Within ML-r2SCAN, the (001) surface of Ba2MgIn7 [P-4m2] is found to have an adsorption energy of CO by r2SCAN of -0.7 eV.
Within ML-r2SCAN, Ru deposited on 3C-SiC(110) is found to have an interface energy of 2.3 J/m².
Within ML-r2SCAN, triclinic Na6SeS3I2 [P-1, triclinic] is found to have a static dielectric constant of 8.
rhombohedral Ca3Ti6Ga10Ni3Ge4 [R3m, rhombohedral] was studied in ML-r2SCAN (remark: without LO-TO splitting), where its highest zone-center phonon frequency equals 316 cm⁻¹.
amorphous La36Hf34Ti18Ba12 oxide was studied in ML-r²SCAN with HSE06's shift (remark: a learned potential made the glass; this method failed a lab check), where its predicted Tauc gap equals 4.7 eV.
Pb(111) on TiO2(001) (anatase structure) was studied in ML-r²SCAN+rVV10 (remark: this method failed a lab check), where its work of separation equals 0.5 J/m².
Within ML-r2SCAN, a-ZrNiCu (atomic ratio Zr:Ni:Cu = 55:23:22) (remark: a learned potential made the glass) is found to have a formation energy of -0.1 eV/atom.
amorphous ErNbO4 on monolayer WS2 was studied in ML-r²SCAN with hybrid band edges (remark: a learned potential made the glass; this method failed a lab check; 4f levels left out), where its electron barrier equals 1.1 eV.
Within ML-r²SCAN with HSE06 band edges, the Cl_S defect in cubic Ag3VS4 [P-43m, cubic] (under the most favorable growth conditions for the defect) (remark: further charges may be stable) is found to have a formation energy with Fermi level in mid gap of 1.1 eV.
Within ML-r2SCAN, Ag deposited on GaP(110) is found to have an interface energy of 1.0 J/m².
the interface of Al0.375Ga0.625As0.75P0.25 with In0.375Ga0.625As0.5625P0.4375 grown on GaAs(001) was studied in ML-HSE06 with spin–orbit coupling (remark: this method failed a lab check), where its hole barrier from the first layer into the second equals -0.2 eV.
Within ML-r2SCAN, trigonal AcZnGeH [P3m1, trigonal] is found to have a mean electron effective mass of 0.26 electron masses.
Within ML-r2SCAN, Se3RhPd2 [C2/m] is found to have a predicted band gap of 0.0 eV.
Within an ML model of the study of a defect (r²SCAN, against HSE06's band edges), the As_Np defect in rhombohedral NaNpS2 [R-3m, rhombohedral] (remark: further charges may be stable) is found to have a defect's formation energy in mid-gap, under the growth that favours it of 1.7 eV.
Bi2SeO6 [Cmce] was studied in ML-r2SCAN, where its hole mass equals 2.1 m_e.
Pb(001) on fluorite-structured ThO2(110) was studied in ML-r²SCAN+rVV10 with HSE06 band edges, where its electron barrier equals 3.2 eV.
B in Ni at 800 K was studied in ML-r2SCAN, where its free energy of segregation to grain boundaries equals -1.6 eV.
double-layer MgCu2Se4 was studied in ML-r²SCAN+rVV10 (remark: this method failed a lab check), where its work of separation equals 0.37 J/m².
Within ML-r²SCAN with HSE06's shift, melt-quenched amorphous Ga–La–O (27.6 at.% Ga, 12.4 at.% La and 60 at.% O) (remark: a learned potential made the glass; this method failed a lab check) is found to have a predicted Tauc gap of 4.3 eV.
Within ML-r²SCAN with HSE06 band edges, the Zn_Ga defect in rhombohedral Ga3O3(PO4) [R3m, rhombohedral] (remark: further charges may be stable) is found to have a transition level above valence band (0/-1) of 1.9 eV.
Within ML-r2SCAN, a (212) slab of orthorhombic Nb2Cr4Ir2Pt2Au [Pmmm, orthorhombic] is found to have a work function of 4.5 eV.
A (011) slab of orthorhombic RhVAu [Amm2, orthorhombic] was studied in an ML model of the study of adsorption in HSE06 (starting from r²SCAN's structures), where its adsorption energy of S by HSE06 equals -2.3 eV.
The Vac_O defect in cubic yttrium(III) oxide (Y2O3) [Ia-3, cubic] was studied in ML-r²SCAN with HSE06 band edges (remark: further charges may be stable), where its transition level above valence band (0/-1) equals 5.4 eV.
Within ML-r2SCAN, Ca3Cu7Si4 [C2/m] is found to have a formation energy of -0.3 eV per atom.